crystal  space group  case  theory  surface energy [J m-2]
niobium platinum silicide NbPt3Si4  Pnma, orthorhombic  (013) facet  ML-PBEsol  1.87
barium copper chloride BaCuCl3  P21/c, monoclinic  (11-3) facet  ML-r2SCAN+rVV10  0.36
Zn15Hf16RuO48  P1  (1-10) surface  ML-r2SCAN  1.47
Zr-Ti compound Zr5Ti3  P4/mmm, tetragonal  (102) facet  ML-r2SCAN  1.76